crystal & space group & system & theory & remark & result \\
\hline
PrBe2MoIr5Rh & Pc & - & ML-DFT (r2SCAN) & - & formation energy per atom -0.50 eV/atom \\
KH2S3 & P-1 & - & ML-DFT (r2SCAN) & - & average electron effective mass 0.98 m₀ \\
Mg7Sn & Fm-3m & - & ML-DFT (r2SCAN) & - & bulk modulus B 42.6 GPa \\
bilayer Ti2TeS2 & - & - & ML-r2SCAN+rVV10 & this method failed a lab check & energy per unit area required to separate the layers 0.342 J/m^2 \\
crystalline Ta3HfC4/a-Al2O3 & - & - & ML-DFT (r2SCAN) & a learned potential made the glass; this method failed a lab check & effective work function (EWF) 3.79 eV \\
amorphous germanium-arsenic-tellurium-selenium (15 at.% Ge, 7 at.% As, 17 at.% Te and 61 at.% Se) & - & - & ML-r2SCAN with HSE06's shift & a learned potential made the glass; this method failed a lab check & predicted Tauc band gap 1.33 eV \\
Ba2CaAsO6 & Fm-3m & - & ML-hybrid DFT (HSE06) & - & predicted bandgap 0.00 eV \\
hexagonal Ta3AlC2(0001)/cubic AlAs(111)A & - & - & ML-r2SCAN+rVV10 & this method failed a lab check & work per unit area to separate the interface into two free surfaces 2.86 J/m^2 \\
La4SnGeN6 & Pm & - & ML-DFT (r2SCAN) & - & predicted bandgap 0.93 eV \\
Mg3Ga13(1 0 0) surface & Amm2 & - & ML-DFT-PBEsol & - & surface energy 0.56 J/m^2 \\
InxGa1−xAs (x = 0.4375)/InxAl1−xAs (x = 0.3125) heterojunction on GaP(001) & - & - & ML-HSE06 + spin-orbit coupling & this method failed a lab check & valence band discontinuity ΔE_v (positive if higher in the first layer) 0.41 eV \\
Bi & R-3m & isolated Ti solute atom & ML-r2SCAN+rVV10 & - & solution enthalpy referenced to the pure solute element 1.36 eV \\
RbNa2LaO3 & Pmmn & V(Na) center & ML-r2SCAN with HSE06 band edges & further charges may be stable & (0/1-) thermodynamic transition level above the valence band edge 1.00 eV \\
K2La6OsI12 & I-42d & - & ML-hybrid DFT (HSE06) & - & predicted bandgap 0.74 eV \\
Ni2MnO4 & I41/acd & Ni migration by the interstitial mechanism, charge: 2, path: the easiest & ML-HSE06 on a learned potential's paths & - & migration barrier 0.59 eV \\
Y4Ta3O(0 0 1) surface & P4/nmm & - & ML-DFT (r2SCAN) & - & WF 2.74 eV \\